{"formula": "Fe1 Mg1 O10 Ti4", "sg": "Amm2", "case": "300 K", "xc": "ML-r2SCAN+U", "lattice thermal conductivity [W/(m K)]": 8}
{"formula": "B5 Br3 Co6 O15", "sg": "P63/m", "case": "300 K", "xc": "ML-r²SCAN", "lattice thermal conductivity [W/(m K)]": 6}
{"formula": "Cu1 Eu2 O5 Sr1", "sg": "P4/mbm", "case": "300 K", "xc": "ML-r²SCAN", "lattice thermal conductivity [W/(m K)]": 2.8}
{"formula": "Ga4 S7 Sn1", "sg": "Pc", "case": "300 K", "xc": "ML-r2SCAN+rVV10", "lattice thermal conductivity [W/(m K)]": 1.3}
{"formula": "Bi1 Pd1 Y1", "sg": "F-43m", "case": "300 K", "xc": "ML-r2SCAN+rVV10", "lattice thermal conductivity [W/(m K)]": 7}
{"formula": "KSmS2", "sg": "R-3m", "case": "at 300 K", "xc": "ML-r2SCAN+rVV10", "lattice thermal conductivity [W/(m K)]": 5}
{"formula": "Cr1 P2 Sb1 Se6", "sg": "C2", "case": "300 K", "xc": "ML-r2SCAN+rVV10", "lattice thermal conductivity [W/(m K)]": 1.2}
{"formula": "Ca1 Fe1 O10 Ti4", "sg": "Amm2", "case": "300 K", "xc": "ML-r2SCAN+U", "lattice thermal conductivity [W/(m K)]": 5}
{"formula": "Li2 S2", "sg": "P-6m2", "case": "300 K", "xc": "ML-r²SCAN", "lattice thermal conductivity [W/(m K)]": 2.7}
{"formula": "BaSm2TeO5", "sg": "P4/mbm", "case": "at 300 K", "xc": "ML-r²SCAN", "lattice thermal conductivity [W/(m K)]": 2.8}
{"formula": "O3 Te1 V1", "sg": "P-1", "case": "300 K", "xc": "ML-r2SCAN+U", "lattice thermal conductivity [W/(m K)]": 5}
{"formula": "CsYCdTe3", "sg": "Cmcm", "case": "at 300 K", "xc": "ML-r2SCAN+rVV10", "lattice thermal conductivity [W/(m K)]": 1.1}